formula	space group	theory	perceptual lightness L*
Er$_{8}$Ir$_{11}$Rh$_{18}$	P4/mbm	ML-r²SCAN	85
YPt2O6	P-31m	ML-r²SCAN	48
Cu$_{2}$PtSr$_{8}$	C2/m	ML-r²SCAN	82
Y3In9CoNi2	Fm-3m	ML-r²SCAN	81
AlZn$_{2}$CoSr	Imm2	ML-r²SCAN	82
AuY$_{3}$C	Pm$\bar{3}$m	ML-r²SCAN	71
In$_{2}$Cu$_{2}$Co	P2$_{1}$/m	ML-r²SCAN	81
ZnPtRhHf	F$\bar{4}$3m	ML-r²SCAN	68
PdMn$_{7}$	Fm$\bar{3}$m	ML-r²SCAN	75
MoWC2	P-4m2	ML-r²SCAN	78
Ba2NiPd3Sn4	P-4m2	ML-r²SCAN	81
Pt$_{5}$Rh$_{4}$V$_{4}$	I4/m	ML-r²SCAN	86
Sn$_{2}$SeS	R3m	ML-r²SCAN	73
SnCu$_{3}$O$_{4}$	P$\bar{4}$3m	ML-r²SCAN	44
CaCuAs2	P4/nmm	ML-r²SCAN	76
Ba$_{15}$P$_{7}$Pt$_{2}$Au$_{11}$	Cmcm	ML-r²SCAN	68
Al$_{3}$Ru$_{4}$P	Pmmm	ML-r²SCAN	66
RuZnSb	P4/nmm	ML-r²SCAN	72
CuSrP	P$\bar{6}$m2	ML-r²SCAN	71
NbPdCu6	P4/mmm	ML-r²SCAN	82
Au$_{3}$Ga$_{2}$Mn$_{4}$Ta$_{5}$	P4/mmm	ML-r²SCAN	79
Sc4RuCu	P4/mmm	ML-r²SCAN	74
Rh$_{2}$PtSnAgSc$_{4}$	C2/m	ML-r²SCAN	70
Hf5Ir3	P4/mmm	ML-r²SCAN	77